Surrogate-model predictions

estimated r2SCAN predicts that N migration by the interstitial mechanism in ZrO2 in P21/c (monoclinic, charge +1) has a diffusion barrier of 2.36 eV.
estimated HSE06 gives Si on O's site next to Sr on Ti's site in anatase TiO2 a pair binding energy for a Fermi level at the host's own trapped hole's level of -0.53 eV.
estimated r2SCAN predicts that Mg hopping via vacancies in C in Fd-3m (diamond-cubic, on C's site, paired with a vacancy of C, charge -4) has an activation energy for migration of 6.91 eV.
estimated HSE06 gives substitutional N on the O site and C on the O sublattice on neighbouring sites in hexagonal La2O3 in P-3m1 (remark: shallow levels aren't counted) a +7/+5 ionization level above the VBM of 0.95 eV.
ML-HSE06 predicts that Nb on W's site next to Ta on W's site in bulk 2H-WSe2 has a binding energy (positive if they attract) (Nb_W(-1) + Ta_W(-1) + h⁺ → Nb_W–Ta_W(-1)) of -0.2 eV.
surrogate HSE06 predicts that a Sr atom occupying a Mo site next to a S atom at an interstitial site in molybdenite (MoS2) in P63/mmc has a defect-pair binding energy for Sr_Mo(0) + S_i(+1) → Sr_Mo–S_i(+1) of 1.9 eV.
estimated HSE06 predicts that the 1NN complex of a single Fe interstitial with the F_O substitutional defect in bixbyite In2O3 has a binding energy for all-neutral constituents of 0.14 eV.
ML-HSE06 gives Zn migration by the interstitial mechanism in AlAs in F-43m (zinc-blende, charge 0) a kinetic barrier to long-range diffusion of 0.86 eV.
ML-HSE06 predicts that an Au atom occupying a Si site paired with P at a Ge site in zinc-blende SiGe (an ordered alloy) has a binding energy (positive if they attract) (Au_Si(-2) + P_Ge(+1) + e⁻ → Au_Si–P_Ge(-2)) of 1.17 eV.
estimated HSE06 predicts that diffusing Pt interstitials with charge 0 in Sc2O3 (bixbyite) has a diffusion barrier of 1.5 eV.
ML-estimated HSE06 hybrid DFT gives a complex of interstitial vanadium and a carbon-for-oxygen substitution in tetragonal rutile tin dioxide a pairing energy (positive if bound) for (C_O–vanadium_i)⁸⁺ from C_O⁵⁺ + vanadium_i³⁺ of -3.16 eV.
ML-HSE06 predicts that the nearest-neighbour configuration of Ti on the Ga sublattice and one Ge atom in place of a host Ga atom in zinc-blende GaSb in F-43m (remark: shallow levels aren't counted) has a ε(+2/0) referenced to the valence band edge of 0.75 eV.